{"formula": "Rh2MnSn", "sg": "I4/mmm", "case": "(103) surface", "xc": "ML-r²SCAN", "specific surface energy [J/m2]": 1.71}
{"formula": "amorphous Fe79B12Hf9", "xc": "ML-r²SCAN", "remark": "a learned potential made the glass", "density (d) [g/cm³]": 8.55}
{"formula": "P4/mmm CoPt (101) on I-42d CuGaS2 (110)", "xc": "ML-r2SCAN+rVV10", "remark": "this method failed a lab check", "work of separation W_sep [J/m2]": 1.75}
{"formula": "a-Ge28As25Te47 (at.%)", "xc": "ML-r2SCAN+D3", "remark": "a learned potential made the glass", "energy of formation [eV per atom]": 0.08}
{"formula": "SnFe2Br6", "sg": "P-31m", "case": "(11-22) surface", "xc": "ML-r2SCAN+U+rVV10", "specific surface energy [J/m2]": 0.23}
{"formula": "Cr2Pd2N", "sg": "R-3m", "case": "(01-12) surface", "xc": "ML-r2SCAN+rVV10", "specific surface energy [J/m2]": 2.04}
{"formula": "BaMnF4·H2O", "sg": "C2/c", "case": "(101) surface, from the bulk band edges", "xc": "ML-HSE", "IP [eV]": 6.09}
{"formula": "BaSr2H6", "sg": "Immm", "case": "(123) surface, from the bulk band edges", "xc": "ML-HSE", "IP [eV]": 4.67}
{"formula": "Na6PdF8", "sg": "Fm-3m", "xc": "ML-r2SCAN and HSE06", "ε∞": 1.96}
{"formula": "a-Ta0.57Si0.3Y0.13O1.11N0.74", "xc": "ML-r²SCAN", "remark": "a learned potential made the glass", "estimated band gap including tail states [eV]": 2.55}
{"formula": "CsRb5Se3", "sg": "R-3m", "xc": "ML-r2SCAN and r2SCAN+rVV10", "ε∞": 3.34}
{"formula": "BaPtSb", "sg": "P213", "xc": "ML-r²SCAN", "modulus of rigidity [GPa]": 18.3}
{"formula": "AlGaSb (Al fraction 0.6875)/InAlAs (In fraction 0.875) heterojunction, (001) orientation, at the in-plane lattice constant of InP", "xc": "ML-HSE06 with spin–orbit coupling", "remark": "this method failed a lab check", "conduction-band edge of In0.875Al0.125As above that of Al0.6875Ga0.3125Sb [eV]": -0.90}
{"formula": "K2LiBe3GaP4", "sg": "R3m", "xc": "ML-r²SCAN", "modulus of rigidity [GPa]": 40.1}
{"formula": "YAu on In2AsP(001)", "xc": "ML-r2SCAN with HSE06 band edges", "remark": "this method failed a lab check", "n-type SBH [eV]": -0.35}
{"formula": "Al2TeS2", "sg": "P43212", "case": "at 300 K", "xc": "ML-r²SCAN", "lattice thermal conductivity κl in the absence of isotopic disorder [W/m·K]": 4.9}
{"formula": "CaCuMg2", "sg": "Cmcm", "xc": "ML-r²SCAN", "modulus of rigidity [GPa]": 21.6}
{"formula": "Na7MgAl7TcF32", "sg": "P-1", "xc": "ML-HSE", "estimated Eg [eV]": 3.69}
{"formula": "Hf7AlNi15Pt8", "sg": "Amm2", "xc": "ML-r²SCAN", "αV/3 at 300 K [ppm/°C]": 9.2}
{"formula": "Ca5FeMo4O15", "sg": "C2/m", "case": "(11-1) surface", "xc": "ML-r²SCAN", "specific surface energy [J/m2]": 1.28}
{"formula": "TiCo2Ga on top of CdTe (110)", "xc": "ML-r²SCAN", "interface energy per unit area [J/m2]": 1.19}
{"formula": "Li2CO3 (001) covered by Sb (0001)", "xc": "ML-r2SCAN+rVV10 with HSE06 band edges", "n-type SBH [eV]": 4.08}
{"formula": "BiAl0.25Sc0.75O3/PbTiO3 heterojunction, (001) orientation, at the in-plane lattice constant of KNb0.5Sb0.5O3", "xc": "an ML model of a dielectric-dependent hybrid with spin–orbit coupling", "remark": "this method failed a lab check", "conduction-band edge of PbTiO3 above that of BiAl0.25Sc0.75O3 [eV]": -0.71}
{"formula": "Zn0.75Mg0.25S0.3125Te0.6875/Al0.5625Ga0.4375As0.4375Sb0.5625 on GaSb(001)", "xc": "ML-HSE06 with spin–orbit coupling", "remark": "this method failed a lab check", "valence-band edge of Zn0.75Mg0.25S0.3125Te0.6875 above that of Al0.5625Ga0.4375As0.4375Sb0.5625 [eV]": -0.66}
{"formula": "ZrAl", "sg": "P4/mmm", "case": "(100) surface", "xc": "ML-r²SCAN", "specific surface energy [J/m2]": 1.86}
{"formula": "Pu3Al2Ge4Te12S4", "sg": "C2", "xc": "ML-r2SCAN+rVV10", "directionally averaged lattice thermal conductivity κl at 300 K for a monoisotopic composition (Peierls–Boltzmann equation, r2SCAN) [W/m·K]": 0.92}
{"formula": "CuRh3", "sg": "P4/mmm", "xc": "ML-r²SCAN", "free-carrier plasma frequency [eV]": 6.99}
{"formula": "amorphous Hf68Si18W14 oxynitride with 6% N", "xc": "ML-r2SCAN+rVV10", "remark": "a learned potential made the glass", "density (d) [g/cm³]": 7.57}
{"formula": "Rh3Al on amorphous HfSiO4", "xc": "ML-r²SCAN", "remark": "a learned potential made the glass", "unrelaxed W_sep [J/m2]": 1.18}
{"formula": "amorphous Sc2Hf2O7 on a ML MoS2 substrate", "xc": "ML-r2SCAN with hybrid band edges", "remark": "a learned potential made the glass; this method failed a lab check", "conduction-band edge of Sc2Hf2O7 above that of MoS2 [eV]": 2.57}
{"formula": "ZrO2-terminated BaZrO3 (001) covered by TiN (001)", "xc": "ML-r2SCAN+rVV10 with HSE06 band edges", "n-type SBH [eV]": 0.72}
{"formula": "ZrTi2GeO8", "sg": "C222", "case": "Ge vacancy (V_Ge)", "xc": "ML-HSE", "remark": "further charges may be stable", "transition level ε(+1/0) measured from the VBM [eV]": 1.19}